rhombohedral Tl₃Y₃HfS₈ (R3̄m, #166) by ML-r2SCAN+rVV10 → conduction-band effective mass parallel to the ab plane 0.67 m_0
tetragonal Ag₂CoWO₂(NO₄)₂ (P4₁2₁2, #92) by ML-r2SCAN+U → conduction-band effective mass parallel to the ab plane 7.0 m_0
rhombohedral KLi₂InCl₆ (R3̄, #148) by ML-r2SCAN+rVV10 → conduction-band effective mass parallel to the ab plane 0.95 m_0
trigonal RbGaGeO₄ (P31c, #159) by ML-DFT-r2SCAN → conduction-band effective mass parallel to the ab plane 0.41 m_0